Neural-network predictions (not calculations)

compound  symmetry  system  theory  remark  result
Zn0.76Al0.17W0.07O1.23 glass  -  -  ML-r²SCAN+rVV10  a learned potential made the glass  formation energy -2.0 eV/atom
C8H24Br2N4  P21/c, No. 14  -  ML-r²SCAN+rVV10  -  hole mass 7 m_e
In(101)/HfGeO4(001) interface  -  -  ML-r²SCAN+rVV10 with HSE06 band edges  -  electron barrier 1.4 eV
GaSb0.5As0.5–InP heterointerface on a (001) In0.125Al0.875Sb substrate  -  -  ML-HSE06 + spin-orbit coupling  this method failed a lab check  hole barrier from the first layer into the second 0.7 eV
Bi6Po2Te4Se3  C2/m, No. 12  (010) face  ML-DFT (r2SCAN)  -  surface energy 0.4 J/m²
WFeLaRbO6  P21, No. 4  -  ML-r²SCAN+U and HSE06  -  static permittivity 20
C6H6ClN5  P-1, No. 2  (010) face, from the bulk band edges  ML-r²SCAN+rVV10  -  ionization potential 6.0 eV
AlAg2BTe4  I-4, No. 82  boron diffusion via vacancies, ion charge: 2, path: the easiest  ML-r²SCAN+rVV10 on a learned potential's paths  -  migration barrier 1.3 eV
Ga0.875In0.125As–Al0.625In0.375As heterointerface on a (001) ZnSe substrate  -  -  ML-HSE06 + spin-orbit coupling  this method failed a lab check  hole barrier from the first layer into the second 0.2 eV
glassy In0.45As0.33Ga0.17Sb0.05  -  -  ML-r²SCAN with HSE06's shift  a learned potential made the glass; this method failed a lab check  estimated Tauc gap 0.5 eV
Pb4Rh3As3O20  Cmm2, No. 35  -  ML-DFT-LDA  -  bulk modulus 186 GPa
TaPt3 on InGaAs2(001)  -  -  ML-r²SCAN with HSE06 band edges  this method failed a lab check  electron barrier 0.0 eV
Y2S2Se  R-3m, No. 166  -  ML-HSE06+D3  -  static permittivity 13
BAuCu2As3  R3m, No. 160  -  ML-DFT (r2SCAN)  -  shear modulus 26 GPa
Cu12Li2P7  P-6, No. 174  -  ML-DFT (r2SCAN)  -  shear modulus 36 GPa
SnPdSc2  Amm2, No. 38  -  ML-DFT (r2SCAN)  -  plasma frequency 3.2 eV
AuNi3N  Cmcm, No. 63  -  ML-r²SCAN+rVV10  -  estimated band gap 0.0 eV
amorphous SiO2/HfO2 with an oxide layer of 50% La and 50% Sn  -  -  ML-DFT (r2SCAN)  a learned potential made the glass; this method failed a lab check; the HfO2 is largely crystalline  threshold shift -0.37 V
amorphous Sb39As15Si17Se29  -  -  ML-r²SCAN with HSE06's shift  a learned potential made the glass; this method failed a lab check  estimated Tauc gap 0.6 eV
Sc2NS  P4/mmm, No. 123  (001) face  ML-DFT (r2SCAN)  -  surface energy 0.8 J/m²
ZnLaKSe3  Cmcm, No. 63  -  ML-r²SCAN and r²SCAN+rVV10  -  static permittivity 11
stack of two PaSe2Br2 monolayers  -  -  ML-r²SCAN+rVV10  this method failed a lab check  work of separation 0.23 J/m²
Co2Y5CaN6  P4mm, No. 99  -  ML-DFT (PBEsol)  -  shear modulus 91 GPa
CdTe0.25S0.75–Ga0.5625In0.4375As heterointerface on a (110) InP substrate  -  -  ML-HSE06 + spin-orbit coupling  this method failed a lab check  hole barrier from the first layer into the second -0.7 eV
amorphous HfSiO4/crystalline W3TaN4 interface  -  -  ML-DFT (r2SCAN)  a learned potential made the glass; this method failed a lab check  effective work function 5.1 eV
amorphous Al41Ta38Si21 oxide  -  -  ML-r²SCAN+rVV10  a learned potential made the glass  formation energy -3.0 eV/atom
stack of two NbS2Br2 monolayers  -  -  ML-r²SCAN+rVV10  this method failed a lab check  work of separation 0.22 J/m²
Ba2Pd5P  I4mm  -  ML-DFT (r2SCAN)  -  shear modulus 24 GPa
Sr(001)/K-terminated KMgF3(001) interface  -  -  ML-r²SCAN+rVV10  this method failed a lab check  work of separation 0.3 J/m²
Ta2N(10-10) (P-31m) contact to Cu2CdSnS4(001) (I-42m)  -  -  ML-r²SCAN+rVV10 with HSE06 band edges  this method failed a lab check  electron barrier 0.4 eV
MgAuSr  Pnma, No. 62  point defect V_{Au}^{0}, Au-rich chemical potentials  ML-DFT (r2SCAN)  -  defect formation energy 2.2 eV
Si0.4Al0.38Y0.22O1.7 glass  -  -  ML-r²SCAN+rVV10  a learned potential made the glass  Young's modulus 98 GPa